{"compound": "NaInP2S6", "space_group": "Fdd2", "method": "ML-r2SCAN+rVV10", "effective mass of electrons [m₀]": 0.87}
{"compound": "monoclinic Sr2YAmO6", "space_group": "P21/c", "method": "ML-r²SCAN", "effective mass of electrons [m₀]": 16.3}
{"compound": "FeHo2O4", "space_group": "Pnma", "method": "ML-r²SCAN", "effective mass of electrons [m₀]": 1.30}
{"compound": "monoclinic Ga15TcON15", "space_group": "Cm", "method": "ML-r²SCAN", "effective mass of electrons [m₀]": 0.85}